Rough figures, taken from calculations and perturbed at random

monoclinic HfO2 in P21/c, V_Hf-Li_i pair; approximate HSE06 (remark: the atom fills the vacancy); transition level for -1/-3 relative to the VBM 1.73 eV